Surrogate-model predictions

tetragonal Zr<sub>3</sub>Te(100)/orthorhombic LaRh(010); ML-r²SCAN+rVV10; ideal work of separation (W<sub>sep</sub>): 2 J m⁻²
orthorhombic PdF<sub>4</sub>(100)/orthorhombic PtF<sub>4</sub>(010); ML-r²SCAN+rVV10; ideal work of separation (W<sub>sep</sub>): 1.9 J m⁻²
P63/mmc LaSeF(0001) on I4/mmm Sr4As2O(101); ML-r²SCAN+rVV10; ideal work of separation (W<sub>sep</sub>): 1.2 J m⁻²
face-centered cubic Ag(111)/cubic CoGa(111); ML-r²SCAN+rVV10; ideal work of separation (W<sub>sep</sub>): 2.5 J m⁻²
I4/mcm Nb5Si3(110) on I41/amd Sn(110); ML-r²SCAN+rVV10; ideal work of separation (W<sub>sep</sub>): 3 J m⁻²
I4/mcm Ta5Si3(110) on Pnma NiGe(001); ML-r²SCAN+rVV10; ideal work of separation (W<sub>sep</sub>): 3.8 J m⁻²
cubic TaN(100)/cubic TiPtSn(100); ML-r²SCAN+rVV10 (remark: this method failed a lab check: work of separation); ideal work of separation (W<sub>sep</sub>): 2 J m⁻²
layered boron nitride-structured BN(0001)–Al<sub>3</sub>Sc(111) interface; ML-r²SCAN+rVV10 (remark: this method failed its lab check); separation work: 0.3 J m⁻²
full-Heusler Co<sub>2</sub>FeAl(110)/tetragonal Ga<sub>2</sub>AsP(112) [zincblende (110)]; ML-r²SCAN+rVV10 (remark: this method failed a lab check: work of separation); ideal work of separation (W<sub>sep</sub>): 2.3 J m⁻²
I4/mmm Pt2Si(100) on P63/mmc Zr(10-10); ML-r²SCAN+rVV10; ideal work of separation (W<sub>sep</sub>): 4.3 J m⁻²
hexagonal ScB<sub>2</sub>(10-11)/cubic LaTe(100); ML-r²SCAN+rVV10; ideal work of separation (W<sub>sep</sub>): 2 J m⁻²
hexagonal Nb<sub>3</sub>Se<sub>4</sub>(10-10)/tetragonal TaP(001); ML-r²SCAN+rVV10; ideal work of separation (W<sub>sep</sub>): 2.9 J m⁻²
Cmcm YGe(001) on I41/a SrMoO4(001); ML-r²SCAN+rVV10 (remark: this method failed a lab check: work of separation); ideal work of separation (W<sub>sep</sub>): 1 J m⁻²
P6/mmm SrPd5(10-10) on R-3m SrSn2As2(0001); ML-r²SCAN+rVV10; ideal work of separation (W<sub>sep</sub>): 2.2 J m⁻²
Pm-3m ScPt3(100) on Fm-3m Ag(111); ML-r²SCAN+rVV10; ideal work of separation (W<sub>sep</sub>): 2.9 J m⁻²
Pm-3m BaNbO3(100) on P212121 BeO2H2(001); ML-r²SCAN+rVV10 (remark: this method failed a lab check: work of separation); ideal work of separation (W<sub>sep</sub>): 0.9 J m⁻²